Estimates from a network trained on simulations for possibly hypothetical materials

At the ML-HSE06 + spin-orbit coupling level, the interface of In0.375Ga0.625As0.1875P0.8125 with In0.4375Ga0.5625As0.125P0.875 grown on InP(001) (remark: this method failed a lab check) shows an E_c(In0.4375Ga0.5625As0.125P0.875) - E_c(In0.375Ga0.625As0.1875P0.8125) of 0.0 eV.

According to ML-HSE06 + spin-orbit coupling, CdS0.5625Se0.4375/Al0.0625Ga0.9375As0.625P0.375 on Si0.75Ge0.25(001) (remark: this method failed a lab check) has an E_c(Al0.0625Ga0.9375As0.625P0.375) - E_c(CdS0.5625Se0.4375) of 0.9 eV.

According to ML-HSE06 + spin-orbit coupling, the interface of In0.5Al0.1875Ga0.3125As with Cd0.3125Hg0.6875S grown on GaAs0.125Sb0.875(110) (remark: this method failed a lab check) has an E_c(Hg0.6875Cd0.3125S) - E_c(In0.5Al0.1875Ga0.3125As) of -0.5 eV.

At the ML-HSE06 + spin-orbit coupling level, the interface of Ga0.75In0.25As with In0.5Al0.25Ga0.25As grown on InP(001) (remark: this method failed a lab check) shows an E_c(In0.5Al0.25Ga0.25As) - E_c(In0.25Ga0.75As) of 0.2 eV.

According to ML-HSE06 + spin-orbit coupling, the interface of AlSb with Ga0.625Al0.375Sb grown on InAs0.4375Sb0.5625(001) (remark: this method failed a lab check) has an E_c(Al0.375Ga0.625Sb) - E_c(AlSb) of -0.3 eV.

At the ML-HSE06 + spin-orbit coupling level, the interface of In0.375Ga0.625As0.8125Sb0.1875 with Zn0.125Mg0.875S0.125Se0.875 grown on InP(001) (remark: this method failed a lab check) shows an E_c(Zn0.125Mg0.875S0.125Se0.875) - E_c(In0.375Ga0.625As0.8125Sb0.1875) of 0.9 eV.

At the ML-HSE06 + spin-orbit coupling level, InP0.875Sb0.125/In0.5Al0.5As0.6875Sb0.3125 on InAs(001) (remark: this method failed a lab check) shows an E_c(In0.5Al0.5As0.6875Sb0.3125) - E_c(InP0.875Sb0.125) of 0.4 eV.

According to ML-HSE06 + spin-orbit coupling, Al0.375Ga0.625As/Hg0.25Zn0.4375Cd0.3125S on Zn0.625Cd0.375Se(001) (remark: this method failed a lab check) has an E_c(Hg0.25Zn0.4375Cd0.3125S) - E_c(Al0.375Ga0.625As) of -0.7 eV.

At the ML-HSE06 + spin-orbit coupling level, the interface of Ga0.8125Al0.1875As with Al0.25Ga0.75As0.25Sb0.75 grown on GaAs(001) (remark: this method failed a lab check) shows an E_c(Al0.25Ga0.75As0.25Sb0.75) - E_c(Al0.1875Ga0.8125As) of 0.1 eV.

At the ML-HSE06 + spin-orbit coupling level, Hg0.5625Zn0.4375S/AlAs on Si0.28125Ge0.71875(001) (remark: this method failed a lab check) shows an E_c(AlAs) - E_c(Hg0.5625Zn0.4375S) of 1.1 eV.

According to ML-HSE06 + spin-orbit coupling, the interface of Ge0.875Si0.125 with Ge grown on Si0.5Ge0.5(001) (remark: this method failed a lab check) has an E_c(Ge) - E_c(Si0.125Ge0.875) of 0.0 eV.

According to ML-HSE06 + spin-orbit coupling, the interface of Al0.25In0.75As with Al0.75In0.25P grown on Al0.375Ga0.625Sb(110) (remark: this method failed a lab check) has an E_c(In0.25Al0.75P) - E_c(In0.75Al0.25As) of 0.3 eV.

According to ML-HSE06 + spin-orbit coupling, the interface of GaSb0.4375As0.5625 with GaP grown on AlAs0.5P0.5(001) (remark: this method failed a lab check) has an E_c(GaP) - E_c(GaAs0.5625Sb0.4375) of 0.0 eV.

According to ML-HSE06 + spin-orbit coupling, In0.1875Al0.125Ga0.6875As0.75P0.25/Al0.1875Ga0.8125Sb on In0.25Al0.75Sb(001) (remark: this method failed a lab check) has an E_c(Al0.1875Ga0.8125Sb) - E_c(In0.1875Al0.125Ga0.6875As0.75P0.25) of 0.7 eV.

According to ML-HSE06 + spin-orbit coupling, the interface of In0.5625Al0.125Ga0.3125As with Al0.625Ga0.375As0.8125P0.1875 grown on GaAs(001) (remark: this method failed a lab check) has an E_c(Al0.625Ga0.375As0.8125P0.1875) - E_c(In0.5625Al0.125Ga0.3125As) of 0.5 eV.

According to ML-HSE06 + spin-orbit coupling, MgS0.5625Se0.4375/InAs0.4375P0.5625 on MgS0.5625Se0.4375(001) (remark: this method failed a lab check) has an E_c(InAs0.4375P0.5625) - E_c(MgS0.5625Se0.4375) of -1.0 eV.

At the ML-HSE06 + spin-orbit coupling level, the interface of Ge0.71875Si0.28125 with ZnTe0.125Se0.875 grown on GaAs(110) (remark: this method failed a lab check) shows an E_c(ZnSe0.875Te0.125) - E_c(Si0.28125Ge0.71875) of 0.1 eV.

According to ML-HSE06 + spin-orbit coupling, the interface of Al0.5Ga0.5As0.1875Sb0.8125 with Ga0.6875In0.3125Sb grown on GaSb(001) (remark: this method failed a lab check) has an E_c(In0.3125Ga0.6875Sb) - E_c(Al0.5Ga0.5As0.1875Sb0.8125) of -0.4 eV.

At the ML-HSE06 + spin-orbit coupling level, the interface of Cd0.8125Zn0.1875Se with InP0.3125As0.6875 grown on GaSb(001) (remark: this method failed a lab check) shows an E_c(InAs0.6875P0.3125) - E_c(Zn0.1875Cd0.8125Se) of -0.2 eV.

At the ML-HSE06 + spin-orbit coupling level, the interface of Al0.3125Ga0.6875As0.6875P0.3125 with In0.1875Ga0.8125As0.1875Sb0.8125 grown on In0.5625Al0.4375P(001) (remark: this method failed a lab check) shows an E_c(In0.1875Ga0.8125As0.1875Sb0.8125) - E_c(Al0.3125Ga0.6875As0.6875P0.3125) of -0.2 eV.

At the ML-HSE06 + spin-orbit coupling level, the interface of Ga0.4375Al0.5625P with Si0.28125Ge0.59375Sn0.125 grown on GaAs(001) (remark: this method failed a lab check) shows an E_c(Si0.28125Ge0.59375Sn0.125) - E_c(Al0.5625Ga0.4375P) of 0.2 eV.

At the ML-HSE06 + spin-orbit coupling level, In0.875Ga0.125P0.6875Sb0.3125/In0.125Al0.875As0.5Sb0.5 on InP(001) (remark: this method failed a lab check) shows an E_c(In0.125Al0.875As0.5Sb0.5) - E_c(In0.875Ga0.125P0.6875Sb0.3125) of 0.7 eV.

At the ML-HSE06 + spin-orbit coupling level, the interface of Al0.25Ga0.75As0.75Sb0.25 with Zn0.6875Cd0.3125Se0.25Te0.75 grown on GaSb(001) (remark: this method failed a lab check) shows an E_c(Zn0.6875Cd0.3125Se0.25Te0.75) - E_c(Al0.25Ga0.75As0.75Sb0.25) of 0.5 eV.

According to ML-HSE06 + spin-orbit coupling, Al0.9375Ga0.0625P/MgS0.8125Se0.1875 on Al0.6875Ga0.3125As(001) (remark: this method failed a lab check) has an E_c(MgS0.8125Se0.1875) - E_c(Al0.9375Ga0.0625P) of 0.6 eV.